Estimated by a model fitted to DFT

estimated r2SCAN+rVV10 gives an orthorhombic Cu2ZnSiS4(010)/hexagonal GaS(0001) junction a work of separation of 0.3 J m⁻².
estimated r2SCAN+rVV10 gives Fm-3m Pt(110) on Cmc21 Cs2S3(110) (remark: this method failed a lab check: work of separation) a work of separation of 1.1 J m⁻².
estimated r2SCAN+rVV10 gives Zn(0001) on top of bismite-structured Bi2O3(010) (remark: this method failed a lab check: a work of adhesion's change between two substrates) a work of separation of 0.5 J m⁻².
estimated r2SCAN+rVV10 gives a hexagonal PtSn(10-10)/hexagonal Tm(0001) junction a work of separation of 3.2 J m⁻².
estimated r2SCAN+rVV10 gives a t-ZrO2(100)/bixbyite Dy2O3(110) junction a work of separation of 3.1 J m⁻².
estimated r2SCAN+rVV10 gives a CrB-type NiB(010)/hexagonal CrSb(0001) junction a work of separation of 3.3 J m⁻².
estimated r2SCAN+rVV10 gives a cubic KMgF3(100)/cubic BaS(100) junction a work of separation of 0.5 J m⁻².
estimated r2SCAN+rVV10 predicts that W(110) on top of CrB-structured VB(101) (remark: this method has passed no lab check, and failed one on pairs that react) has a work of separation of 5 J m⁻².
estimated r2SCAN+rVV10 gives an orthorhombic CdP2(110)/hexagonal AgCoO2(0001) junction a work of separation of 1.9 J m⁻².
estimated r2SCAN+rVV10 predicts that a tetragonal Y2BiO2(001)/tetragonal InGaP2(100) [zincblende (110)] junction (remark: this method failed a lab check: work of separation) has a work of separation of 2 J m⁻².
estimated r2SCAN+rVV10 predicts that P4/mbm RbAlF4(001) on P63/mmc MoTe2(0001) has a work of separation of 0.1 J m⁻².
estimated r2SCAN+rVV10 predicts that Fm-3m Rb2Se(110) on Fm-3m NaBr(110) has a work of separation of 0.5 J m⁻².
estimated r2SCAN+rVV10 predicts that a body-centered cubic Ta(110)/hexagonal Zn(0001) junction has a work of separation of 3.1 J m⁻².
estimated r2SCAN+rVV10 predicts that Pm-3m LaCd(110) on P63mc GaN(11-20) (remark: this method failed a lab check: work of separation) has a work of separation of 2 J m⁻².
estimated r2SCAN+rVV10 predicts that a tetragonal MoSi2(110)/cubic GaSb(111)A junction (remark: this method failed a lab check: work of separation) has a work of separation of 1.6 J m⁻².
estimated r2SCAN+rVV10 gives a rhombohedral CrGeTe3(0001)/orthorhombic Ca3GeO(011) junction a work of separation of 0.7 J m⁻².